According to ML-r²SCAN+rVV10, trigonal MgBe₂N₂(10-11) on tetragonal SnO₂(100) has an interface dipole of -1.83 eV.

According to ML-r²SCAN+rVV10 shifted to the HSE06 gap, monoclinic Ba₂HOI (space group C2/m) has a direct absorption at 589 nm of 0.0 per μm.

At the ML-r²SCAN level, tetragonal SrCo₂Mn₉ (space group I4₁/amd) shows a resistivity times mean free path along best axis of 27.4 ×10⁻¹⁶ Ω m².

At the ML-r²SCAN level, tetragonal LaRhSbSi₂ (space group I-4m2) shows an interband ε2 (3 eV) of 15.3.

According to ML-r²SCAN, hexagonal Mn₃Sb (space group P6₃/mmc) has a size of the spin polarisation at Fermi level of 1.9 %.

At the ML-r²SCAN level, orthorhombic LaMg₂Ru (space group Cmcm) shows a permittivity at 633 nm (ε1) of 0.3.

According to ML-r²SCAN+U shifted to the HSE06 gap, Rb3CaV2F9 (space group P-3m1) has a birefringence at 589 nm of 0.0017.

According to ML-r²SCAN, orthorhombic La₂Au₂Ge₃ (space group Cmcm) has a formation energy with spin-orbit coupling of -0.77 eV/atom.

At the ML-r²SCAN+U level, triclinic V₃CrSeO₈F₃ (space group P-1) (T = 300 K) shows an isochoric heat capacity of 2.51 MJ/(m³ K).

According to ML-r²SCAN+rVV10 and r²SCAN, monoclinic Tl₄Zn₂Se₃S₃O₂ (space group Cc) has a largest shear d of 24.3 pC/N.

According to ML-r²SCAN, SrV3As2 (space group P6/mmm) has a universal anisotropy index of 0.46.

At the ML-r²SCAN level, trigonal Ti₃NiCu₂ (space group P-3m1) shows a resistivity times mean free path along best axis of 14.4 ×10⁻¹⁶ Ω m².

According to ML-r²SCAN, monoclinic BaCe₂Pt (space group Cc) has an elastic constant (C13) of 16 GPa.

According to ML-r²SCAN, rhombohedral Pd₃B (space group R-3c) has a Debye temperature of the mean phonon frequency of 410 K.

At the ML-r²SCAN+U level, monoclinic Co₂(AsO₄)Br (space group P2₁/m) (T = 300 K) shows a lattice thermal diffusivity of 1.50 mm²/s.

At the ML-r²SCAN level, Zn3Pt2Al (space group Fd-3m) shows a widest phonon gap of 51 cm-1.